ML-r²SCAN+rVV10 predicts that the cesium sodium silver selenide Cs2NaAgSe2 (Ibam) has a hole effective mass m_h* of 1.40 mₑ. ML-r²SCAN gives the lithium protactinium oxide Li5PaO5 (P21) a hole effective mass m_h* of 2.94 mₑ. ML-r²SCAN+rVV10 gives C16H32N6NiO14 (P-1) a hole effective mass m_h* of 16.5 mₑ. ML-r²SCAN+rVV10 gives RbLiSc2Ge2S8 (P21/c) a hole effective mass m_h* of 1.75 mₑ. ML-r²SCAN+U predicts that the potassium hafnium molybdenum oxide K2HfMo2O9 (P42/m) has a hole effective mass m_h* of 8.0 mₑ. ML-r²SCAN+rVV10 gives Rb3HCl2 (P-3m1) a hole effective mass m_h* of 11.3 mₑ. ML-r²SCAN+rVV10, averaged at 300 K predicts that C10H11Cl2NO2 (Pc) has a direction-averaged hole mass of 9.1 mₑ. ML-r²SCAN+U gives CoCu6H2Pb4O16 (I-42m) a hole effective mass m_h* of 3.01 mₑ. ML-r²SCAN+rVV10 predicts that Sr4SbPBr2 (P2/m) has a hole effective mass m_h* of 0.90 mₑ. ML-r²SCAN+rVV10, without spin-orbit coupling, averaged at 300 K, over all directions predicts that Zn16Te4Se3S9 (P-1) has a direction-averaged hole mass of 0.65 mₑ. ML-r²SCAN+rVV10 gives AgNa3K2Cs3Br9 (R-3c) a hole effective mass m_h* of 6.5 mₑ. ML-r²SCAN predicts that the potassium osmium hydride K3OsH7 (Fmm2) has a hole effective mass m_h* of 24.6 mₑ. ML-r²SCAN, averaged at 300 K, over all directions gives Rb4TeO5 (P-1) a direction-averaged hole mass of 16.3 mₑ. ML-r²SCAN gives the calcium osmium oxide Ca2OsO4 (Pbam) a hole effective mass m_h* of 3.4 mₑ. ML-r²SCAN+rVV10 predicts that the francium sodium terbium chloride Fr2NaTbCl6 (Fm-3m) has a hole effective mass m_h* of 2.44 mₑ. ML-r²SCAN+rVV10 gives Y2Ag2Te3S (Cm) a hole effective mass m_h* of 0.41 mₑ. ML-r²SCAN+rVV10 predicts that C6H16Cr2I2O12 (P-1) has a hole effective mass m_h* of 14.7 mₑ. ML-r²SCAN predicts that Ca4CeN4 (P-1) has a hole effective mass m_h* of 2.55 mₑ. ML-r²SCAN gives TaCuLiKS4 (Ama2) a hole effective mass m_h* of 2.36 mₑ. ML-r²SCAN+rVV10 predicts that the potassium tantalum selenide K3TaSe4 (Pnma) has a hole effective mass m_h* of 2.03 mₑ. ML-r²SCAN+rVV10 gives the sodium strontium bismuth selenide NaSrBiSe3 (P21/m) a hole effective mass m_h* of 1.21 mₑ. ML-r²SCAN+U predicts that the cesium iron fluoride Cs3FeF6 (P42/n) has a hole effective mass m_h* of 24.5 mₑ. ML-r²SCAN predicts that CsKCu3Ag3O4 (P-4m2) has a hole effective mass m_h* of 1.66 mₑ. ML-r²SCAN, averaged at 300 K, over all directions predicts that Tb3La2H10Br2Cl3 (C2/m) has a direction-averaged hole mass of 0.69 mₑ. ML-r²SCAN+rVV10 predicts that C4H14I12O2 (P21/c) has a hole effective mass m_h* of 1.32 mₑ. ML-r²SCAN predicts that FeSbTeO6 (P-31c) has a hole effective mass m_h* of 1.68 mₑ. ML-r²SCAN+rVV10 gives Si11H10O5 (P4/mbm) a hole effective mass m_h* of 1.52 mₑ. ML-r²SCAN predicts that C4H4O2N2 (P21/c) has a hole effective mass m_h* of 4.2 mₑ. ML-r²SCAN predicts that YMo5ReSe8 (P1) has a hole effective mass m_h* of 2.20 mₑ. an ML model of a calculation of effective masses (r²SCAN on HSE06's structure, without spin-orbit coupling) gives AgMgGaTe3 (C2221) a direction-averaged hole mass of 0.63 mₑ. ML-r²SCAN+U gives LiMnPO4 (P63/mmc) a hole effective mass m_h* of 4.5 mₑ. ML-r²SCAN gives the cesium copper technetium oxide CsCuTc2O8 (P-3) a hole effective mass m_h* of 6.8 mₑ.